Q: What does ML-r²SCAN+U give for NbAgF₁₀ [P2₁/c, No. 14]?
A: The shear modulus μ is 6.7 GPa.

Q: What does ML-r²SCAN+rVV10 give for the rhombohedral Pt₃Te₄(0001)/tetragonal TiAl₃(101) interface (remark: this method failed a lab check)?
A: The interface separation energy is 1.74 J/m².

Q: What does ML-r2SCAN give for ZrTe₂O₆ [P2₁/c, No. 14]?
A: The mh is 3.3 m_e.

Task: estimate the ML-r²SCAN+U result for RuMnPdO4 [Imma].
Answer: shear modulus μ 40.4 GPa

Q: What does ML-r2SCAN give for gallium(III) arsenate [I4̄, No. 82]?
A: The static k value is 4.93.

Task: estimate the ML-r²SCAN with HSE06 band edges result for the PdGa₅/Si(111) interface (remark: this method failed a lab check).
Answer: Schottky barrier height for electrons 0.72 eV

Task: estimate the ML-r²SCAN with HSE06's shift result for amorphous Al63Ti19Hf18 oxide (remark: a learned potential made the glass; this method failed a lab check).
Answer: predicted band gap energy by the Tauc method 4.38 eV

Task: estimate the ML-r2SCAN result for the (101) surface of Pr2V3Mo2C4N2 [P21].
Answer: adsorption energy E_ads of C at the r2SCAN level 1.62 eV

Q: What does ML-r²SCAN+rVV10 with HSE06 band edges give for Fm-3m NaCl(100) on C2/c CaAl4O7(110), fit 2?
A: The Ev(film) - Ev(substrate) is -0.82 eV.

Q: What does ML-r2SCAN give for Au₃Ga₂Zn₁₂Ca₃ [P4̄3m, No. 215]?
A: The ħω_p is 3.74 eV.

Task: estimate the ML-r2SCAN result for the (101) surface of Sc2PtRh [P4/mmm].
Answer: work function Φ 3.51 eV

Task: estimate the ML-r²SCAN+rVV10 and HSE06 result for MoGdSe₃F [P3m1, No. 156].
Answer: static k value 14.6

Task: estimate the ML-r2SCAN result for the PtGe₂/Si(111) interface, with segregated Ge.
Answer: interface energy 0.41 J/m²

Task: estimate the ML-r²SCANh result for WLi₂S₄ [I4̄2m, No. 121].
Answer: static k value 5.32

Task: estimate the ML-r2SCAN result for CaTc in contact with Al₂O₃, with 7 O/nm² at the interface (remark: a learned potential made the glass).
Answer: work of separation with slabs frozen at the interface geometry 2.36 J/m²

Q: What does ML-r2SCAN give for the ZrMo₂/Ga₂AsSb(110) interface?
A: The interface energy is 0.21 J/m².